{"formula": "SnLiPr", "sg": "#186", "case": "Li–Sn antisite pair, charge: 0", "xc": "ML-DFT-r2SCAN", "energy to exchange two nearby atoms [eV]": 1.9}
{"formula": "amorphous Ge29Te51In20", "xc": "ML-r2SCAN+rVV10", "remark": "a learned potential made the glass", "Young's modulus [GPa]": 30}
{"formula": "(0001) Sb4GeSe7 surface", "sg": "#164", "xc": "ML-r2SCAN+D4", "surface energy [J/m2]": 0.1}
{"formula": "Sc2Mg3Si3O12", "sg": "#14", "xc": "ML-DFT-r2SCAN", "shear modulus [GPa]": 73}
{"formula": "amorphous Sn83Ga17 oxide", "xc": "ML-DFT-r2SCAN", "remark": "a learned potential made the glass", "static dielectric constant": 14}
{"formula": "Ru12Gd2P7", "sg": "#6", "xc": "ML-DFT-r2SCAN", "bulk modulus [GPa]": 224}
{"formula": "Mg2BaAs2", "sg": "#164", "case": "at T = 300 K", "xc": "ML-r2SCAN+rVV10", "isotopically pure lattice thermal conductivity [W/(m K)]": 7}
{"formula": "Ca3Ba2Si3Ge3O23", "sg": "#15", "xc": "ML-DFT-HSE06", "estimated band gap [eV]": 5.2}